These calculated values have been blurred a little, so none is exact.

We report the approximate DFT-r2SCAN binding energy ((In_{Hf}-Ti_{Hf})′′ from In_{Hf}′ + Ti_{Hf}′, energy cost of separating the pair) for In on Hf's site next to Ti on Hf's site in monoclinic HfO2 (P21/c) as -0.1 eV.
Entry for a substitutional Se impurity (As or P site) at the In0.5Al0.5As/InP(001) interface (1.43 x 10^14 cm^-2): approximate DFT-r2SCAN E(solute at interface) − E(solute in bulk InP) = 0.02 eV.
The table lists the approximate r2SCAN+rVV10 with HSE06 band edges Schottky barrier to the conduction band for P-6m2 TaN(10-11) on P-421m BaSe3(101) (remark: this method failed a lab check: a barrier's change between two metals on one substrate) as about 0.73 eV.
In approximate DFT-HSE06, the E(solute at interface) − E(solute in bulk Si0.5Ge0.5) associated with substitutional As on Ge or Si sites at the Si0.5Ge0.5/Si(111) interface (1.95 x 10^14 cm^-2) (remark: the alloy is an ordered stand-in) is about -0.07 eV.
Q: What is the approximate DFT-HSE06 metastable E_c − ε(1-/2-) for the (C_{O} + C_{O}) complex in monoclinic zirconia (remark: a level of C_O–C_O may be missing)? A: 1.56 eV.
For a system consisting of V_{W}-mediated Pt_{W} diffusion in tungsten, the approximate DFT-r2SCAN monovacancy formation energy is 3.26 eV.
